# Approximate values from a learned model for materials that may not exist

When the La-Al-Zn compound LaAl₄Zn₅ [C2/m] is calculated with ML-r²SCAN, the 400–700 nm absorption cross section per volume of a sphere in water in the small-particle limit is 9 μm²/μm³.

We ran ML-r²SCAN+U shifted to the HSE06 gap on SrNiPbF₆ (strontium nickel lead fluoride) [C2/c] and found that its coefficient of direct absorption for 589 nm light is 0 per μm.

We ran ML-r²SCAN shifted to the HSE06 gap on CuCd₂GaS₄ (copper cadmium gallium sulfide) [P2] and found that its refractive index n (λ → ∞) is 2.4.

We ran ML-r²SCAN+U on V3Cd8In6Cu2O25 [C2/c] (at 300 K) and found that its anharmonic phonon line width in % of frequency (heat-capacity-weighted average) is 3.4.

When the Y-Ni-Pt-Sn compound Y₃NiPt₂Sn₃ [P6̄2m] is calculated with ML-r²SCAN, the spectral reflectance R(λ) at 633 nm is 53 %.

When Sb_Zn in ZnTiSb₂ (zinc titanium antimonide) [I4̄2d] is calculated with ML-HSE06 (remark: further charges may be stable), the (+1/0) defect level below the bottom of the conduction band is 0.3 eV.

We ran ML-r²SCAN on Rb₃AgO₃ (rubidium silver oxide) [P1̄] (for T = 300 K) and found that its cutoff frequency for 90% of the phonon heat transport is 113 cm⁻¹.

We ran ML-r²SCAN on LaMg₂ZrNp₃N₄ [P4/mmm] and found that its interband ε2 at 1.25 eV is 18.